Machine-learning estimates, not calculations

3C-SiC, H_i defect in the first coordination shell of a single As atom replacing C | estimated HSE06 | charge-neutral pair binding energy: 1.75 eV
α-quartz GeO2 (P3121), tin substituting for germanium beside beryllium in place of one germanium atom | estimated HSE06 | stabilization energy of the pair in Be_Ge(-2) + Sn_Ge(0) → Be_Ge–Sn_Ge(-2): 0.11 eV
bixbyite Y2O3, molybdenum in place of one yttrium atom next to an extra, interstitial hydrogen atom | ML-predicted HSE06 | binding energy for Mo_Y(+2) + H_i(+1) → Mo_Y–H_i(+3): -0.28 eV
hafnon, HfSiO4, W on the Si sublattice directly beside the Ti-on-Hf substitution | surrogate HSE06 | pair binding energy for a Fermi level at the valence band's top: 0.07 eV